Note: every value here is a machine-learned estimate of the named method's result; none was calculated or measured. Some random noise has been added.

With exchange and correlation described by estimated r2SCAN, the dopant segregation energy (best interface site relative to the semiconductor interior, negative if the interface is preferred) for a single Cr interstitial in the interfacial region of YPt2/Si(001) (remark: an idealized interface) is -1.46 eV.
Our estimated r2SCAN estimate of the segregation energy (dopant energy at the best interface site minus that inside the semiconductor) for Mn at an interstitial site sitting between the YCu2 (relaxed from COD 2310298) film and the Ge(001) surface (remark: an idealized interface) is -3.4 eV.
Checked the estimated r2SCAN segregation energy (energy change on moving the dopant from inside the semiconductor to its most stable interface site) for one Co atom in an interstitial position at the PdSi/Ge(001) interface (remark: an idealized interface) and got about -2.3 eV.
Entry for the Te-on-Si substitution at the Sc/SiGe(110) interface (remark: an idealized interface): estimated r2SCAN segregation energy per atom (most stable interface position minus a position inside the semiconductor) = about -3.1 eV.
Estimated r2SCAN puts the segregation energy (energy change on moving the dopant from inside the semiconductor to its most stable interface site) for substitutional Zn on the Si site in the interfacial region of Cu (fcc)/Si(111) (remark: an idealized interface) at about -1.5 eV.
At the estimated r2SCAN level, the segregation energy (dopant energy at the best interface site minus that inside the semiconductor) for one P atom in place of a host Si atom at the plane of contact between amorphous Al0.6Si0.4O1.7 and Si(001) (remark: an idealized interface; a learned potential made the glass) is -0.3 eV.
Our estimated r2SCAN estimate of the bulk-to-interface segregation energy for the S_i defect at the buried interface of NiGa-covered Ge(001) (remark: an idealized interface) is -1.84 eV.
System: the amorphous SiO1.22N0.52/Si(001) heterointerface hosting an interstitial Cu atom (remark: an idealized interface; a learned potential made the glass); functional: estimated r2SCAN; interfacial segregation energy (energy at the preferred interface site, taking the semiconductor interior as zero): -0.8 eV.
For the segregation energy (energy change on moving the dopant from inside the semiconductor to its most stable interface site) for an interstitial O atom at an interface site in the Mo3Si/Ge(111) stack (remark: an idealized interface), the estimated r2SCAN value is -0.9 eV.
